# Approximate values from a learned model for materials that may not exist (not calculations)

At the ML-hybrid DFT (HSE06) level, monoclinic O6 Pt1 Rh1 Sr2 (C2/m, no. 12) shows a predicted band gap of 1.10 eV.
According to ML-hybrid DFT (HSE06), triclinic I2 Pd1 Se4 Te2 (P-1, no. 2) has a predicted band gap of 1.12 eV.
According to ML-DD-r2SCANH with spin-orbit coupling, orthorhombic C2H2K2N8O5 (Pnna, no. 52) has a predicted band gap of 6.55 eV.
According to ML-GW (G0W0@HSE06), orthorhombic Cd1 Mg2 P2 (Ibca, no. 73) has a predicted band gap of 2.31 eV.